Ba₄Te₃S in R3̄m, No. 166 | ML-r2SCAN+rVV10 | formation energy per atom -2.19 eV/atom
N₁₈H₁₃Br₂Cl in C2, No. 5 | ML-r2SCAN+rVV10 | formation energy per atom -0.03 eV/atom
Mg₃Ca₁₀K₂P₂N₃ in I4mm, No. 107 | ML-GGA-PBEsol | formation energy per atom -0.63 eV/atom
Mn₂NbAl intermetallic in P4/mmm, No. 123 | ML-r²SCAN | formation energy per atom -0.20 eV/atom